Neural-network predictions for materials that may not exist.

Calculations on YNiO(PO4) (P2_1/c, no. 14) with ML-r2SCAN+U and PBEsol+U yield a static dielectric constant of 10.2.